Surrogate-model predictions for real and hypothetical materials (not first-principles results).

| formula | symmetry | system | method | remark | result |
|---|---|---|---|---|---|
| (001)-oriented ThSb2O7 surface | P21, No. 4 | - | ML-r2SCAN | - | ionization energy 7.18 eV |
| SrThBr6 | Pmma, No. 51 | T = 300 K | ML-r2SCAN+rVV10 | - | isotopically pure lattice thermal conductivity 0.85 W/(m K) |
| Y5Si3 in contact with SiGe(001) | - | - | ML-r2SCAN | - | interface energy 0.11 J/m² |
| YLaPt2 | Amm2, No. 38 | - | ML-r2SCAN | - | shear modulus 29.8 GPa |
| SrCrAmO4 | I4mm, No. 107 | - | ML-HSE06 | - | electronic permittivity 4.80 |
| BaCdAlF7 | P2/c, No. 13 | - | ML-r2SCAN | - | mean electron effective mass 0.61 m_e |
| amorphous SiO2/HfO2 with an oxide layer of 75% Ag and 25% Be | - | - | ML-r2SCAN | a learned potential made the glass; this method failed a lab check; the HfO2 is largely crystalline | threshold shift -0.816 V |
| Ti5Si3C | P63/mcm | (10-12) surface | ML-r2SCAN+rVV10 | - | work function 3.97 eV |
| H4NaTa5O15 | Pmm2, No. 25 | - | ML-r2SCANh | without LO-TO splitting | highest zone-center phonon frequency 3317 cm-1 |
| xenotime-type holmium arsenate | - | substitutional S on the As site, optimal growth conditions for forming the defect | ML-r2SCAN with HSE06 band edges | further charges may be stable | formation energy with Fermi level in mid gap -0.17 eV |
| Y0.5La0.5ScO3/KTaO3 heterostructure (substrate: AgNbO3(001)) | - | - | an ML model of a dielectric-dependent hybrid+SOC | this method failed a lab check | electron barrier from the first layer into the second -2.72 eV |
| amorphous Ge72Si28 oxide | - | - | ML-r2SCAN+rVV10 | a learned potential made the glass | Young's modulus 48.9 GPa |
| V10AlB3 | Fm-3m | - | ML-r2SCAN | - | shear modulus 96 GPa |
| Sc3Ti on amorphous ZrO2 | - | - | ML-r2SCAN | a learned potential made the glass | unrelaxed work of separation 5.01 J/m² |
| LaC2 on diamond(111) | - | - | ML-r2SCAN | - | interface energy 3.04 J/m² |
| hexagonal MoS2(0001)/monoclinic Y2Si2O7(110) stack | - | - | ML-r2SCAN+rVV10 with HSE06 band edges | - | valence offset (film less substrate) 2.06 eV |